# Approximate values from a learned model for known or invented materials (not first-principles results)

Fe1 Hf2 In1 O2 Zr2 [Pm]; ML-r2SCAN; K_0: 144 GPa
SrCN2(01-12)/NiPS3(001) junction; ML-r2SCAN+rVV10 (remark: this method failed a lab check); work of separation W_sep: 0.3 J m-2
amorphous N61Y33Sc6 oxynitride with 45% N; ML-r2SCAN+rVV10 (remark: a learned potential made the glass); E-modulus: 69 GPa
monolayer SnSe on Ag(111); ML-r2SCAN+rVV10; unrelaxed separation energy per unit area: 0.9 J m-2
I41md NbAs(101) on P-3m1 Mg3Nb6O11(10-10); ML-r2SCAN+rVV10 (remark: this method failed a lab check); work of separation W_sep: 2.1 J m-2
Ba1 Ge1 Ir1 Sn2 [I4mm]; ML-r2SCAN; estimated energy band gap: 0.0 eV
Bi4 Ge1 O15 Zn8 [R3m]; ML-r2SCAN; high-frequency relative permittivity: 4.8
amorphous Sn0.89Al0.06Si0.03Zn0.02O1.95; ML-r2SCAN (remark: a learned potential made the glass); static relative permittivity ε_r: 14
Cu3 K1 Sb2 [C2/m]; ML-r2SCAN; modulus of rigidity (G): 19 GPa
In1 Ir1 [P6/mmm], neutral iridium vacancy, Ir-rich; ML-r2SCAN; ΔE_f: 0.9 eV
(001) Ag1 Al7 Ca2 surface [P-4m2]; ML-r2SCAN; WF: 3.4 eV
Br1 C6 F6 N5 [P2_1]; ML-r2SCAN+rVV10; modulus of rigidity (G): 5 GPa
amorphous P0.05Se0.28S0.67; ML-r2SCAN+rVV10 (remark: a learned potential made the glass); ΔE_f: 0.1 eV atom⁻¹
(010) Cs1 Hg1 Sc1 Se3 surface [Cmcm]; ML-r2SCAN+rVV10; ionization energy: 2.7 eV
Ru1 Sb3 Sr3 [P6_3/mcm]; ML-r2SCAN; K_0: 41 GPa
amorphous SiO2/HfO2 with a mixed-oxide dipole layer (75% Sc, 25% La); ML-r2SCAN (remark: a learned potential made the glass; this method failed a lab check; the HfO2 is largely crystalline); change in threshold voltage: -0.28 V
B2 Cd3 S6 [C2/c], terbium replacing cadmium; ML-HSE06 (remark: further charges may be stable; 4f levels left out); trap level E_t − E_v (1+/0): 2.6 eV
R-3c Ba3W2O9(01-12) on P4mm BaTiO3(100); ML-r2SCAN+rVV10 (remark: this method failed a lab check); work of separation W_sep: 1.1 J m-2
Be1 S4 Y5 [I4/m]; ML-r2SCAN; ρ(300 K): 38 μΩ·cm
Sc3TiBe12Al5 [I213]; ML-r2SCAN; ρ(300 K): 24 μΩ·cm
La2Sn5 on Ge(001); ML-r2SCAN; interfacial energy σ: 0.2 J m-2
C10H7N3 [P-1], neutral hydrogen vacancy, H-rich; ML-r2SCAN; ΔE_f: 1.9 eV
TiZn3/ZnTe(001) metal-semiconductor junction; ML-r2SCAN; interfacial energy σ: 0.7 J m-2
plumbous oxide [R-3]; ML-HSE06, on the structure from r2SCAN+rVV10; electronic contribution to the relative permittivity at the HSE06 level: 5.6